Surrogate-model predictions for possibly hypothetical materials (not simulated directly):

We ran ML-r2SCAN on SrAg3Au2 (P6/mmm) and found that its plasma frequency ω_p is 6.1 eV.

When Zr3CoAl2N (Fd-3m) is calculated with ML-r2SCAN, the plasma frequency ω_p is 1.7 eV.

We ran ML-r2SCAN, from the Fermi surface on Dy5Mg3TiGaIr (R-3) and found that its mean intraband plasma frequency is 1.9 eV.

When SrLa3Ni4Sn8Pd4 (P-3m1) is calculated with ML-r2SCAN, the plasma frequency ω_p is 3.9 eV.

When Hf3Zr4Ga6Fe3Pt12 (P-6m2) is calculated with ML-r2SCAN, the plasma frequency ω_p is 2.1 eV.

We ran ML-r2SCAN on Zr31TcN32 (Pm-3m) and found that its plasma frequency ω_p is 5.4 eV.

When Y10Re2B5 (I4mm) is calculated with ML-r2SCAN, the plasma frequency ω_p is 1.5 eV.

When Hf2Sc2Ta2Nb4S5 (P63mc) is calculated with ML-r2SCAN, the plasma frequency ω_p is 2.5 eV.

We ran ML-r2SCAN on Co2Cu2Ni3 (I4/mmm) and found that its plasma frequency ω_p is 6.4 eV.

We ran ML-r2SCAN on Al3Re6Si8Sn (P-62m) and found that its plasma frequency ω_p is 2.6 eV.

When ordered Hg0.5Cd1.5Pb (R-3m) is calculated with ML-r2SCAN, the plasma frequency ω_p is 6.6 eV.

When Nd3ZnN (Pm-3m) is calculated with ML-r2SCAN, the Drude plasma frequency calculated with r2SCAN is 2.7 eV.